# Values estimated by a neural network for real and hypothetical materials (not first-principles results)

Within ML-DFT (r2SCAN), amorphous Co71B18Pb11 oxide (remark: a learned potential made the glass) is found to have a zero-frequency dielectric constant of 13.3.
Ca2SiO4(100) contacted by Nb(110), lattice match 2 was studied in ML-r²SCAN+rVV10 with HSE06 band edges (remark: this method failed a lab check), where its barrier height ΦBn equals 1.58 eV.
Within ML-DFT (r2SCAN), Ni52Fe24Y11B13 glass (remark: a learned potential made the glass) is found to have a density of 7.46 g/cm3.
Within an ML model of a learned potential, Ge9Se17S74 glass is found to have a density of 2.46 g/cm3.
Neutral V_N in monoclinic zirconium ruthenium gold nitride (Zr24RuAu7N48) (space group Cm) (N-rich) was studied in ML-DFT (r2SCAN), where its E_f equals -0.56 eV.
Within ML-DFT (r2SCAN), the (0001) facet of hexagonal hafnium niobium nitride (HfNbN2) (space group P6322) is found to have a fluorine adsorption energy calculated with the r²SCAN functional of -2.73 eV.
Within ML-r²SCAN+rVV10 with HSE06 band edges, the Co(0001)–1L-GeSe interface (remark: this method failed a lab check) is found to have a barrier height ΦBn of 0.98 eV.
The (110) facet of triclinic Rb2Li3VSi4O13 (space group P-1) (from the bulk band edges) was studied in ML-hybrid DFT (HSE06), where its VBM depth below vacuum equals 7.03 eV.
Within ML-r²SCAN+rVV10, W32Ge41Te27 glass (remark: a learned potential made the glass) is found to have an energy of formation of 0.18 eV per atom.
Within ML-RPBE, the (10-11) facet of rhombohedral silver indium tin sulfide (AgIn4SnS8) (space group R3m) is found to have a ΔE_Cl (RPBE) of -0.17 eV.
Within ML-r²SCAN with hybrid band edges, Nb0.7Nd0.3O2.2 in contact with GaN (remark: a learned potential made the glass; this method failed a lab check; 4f levels left out) is found to have a barrier height for electrons going from GaN to Nb0.7Nd0.3O2.2 of 1.11 eV.
An isolated Sb solute atom in Rh was studied in ML-DFT (r2SCAN), where its solution energy referenced to the solute's elemental chemical potential equals -0.50 eV.